Estimates, from a fitted model

# ML-estimated enthalpy of formation ΔH_f [eV/atom]; ML-estimated bulk modulus B [gigapascals]
AsF8P [#11] -2.47, 9.8
Dy2Se3 -2.10, 71
AgClF4 -0.92, 21.8
NbMg 0.06, 83
LiS3Ta -1.19, 50
Sb2TiGa -0.41, 74
Er10O23Si4 -3.75, 124
Fe2MoNa12O12 -1.83, 59
Ge2H2O3 -1.19, 17.7
Br5Cs2Yb -2.14, 13.5
CaAgSe3 -0.88, 47.0
Be2Ge3Mg2O13Pr2 -2.87, 128
La5P3 -1.34, 68
PS2 -0.31, 13.0
CoTa -0.23, 243
CO4Si [#141] -2.26, 39.6
ErF5OSn2 -2.97, 32.4
CGeSnTi -0.27, 115
Ca2PbS4 -1.47, 46.9
CuF6Hf [#67] -3.19, 27.3
Ti6Zn5 -0.21, 111
Lu3Tl -0.35, 60
Ba4N4Si -1.01, 58
BiCl4K -1.45, 17.3